{"formula": "amorphous Fe69Al16Zr15", "xc": "ML-r2SCAN", "remark": "a learned potential made the glass; the modulus is about 15% above a fully relaxed glass's", "modulus of elasticity in tension [GPa]": 124}
{"formula": "Cmcm CaSO4(010) on Pca21 TiO2(100)", "xc": "ML-r2SCAN+rVV10", "remark": "this method failed a lab check", "work of separation [J m-2]": 0.60}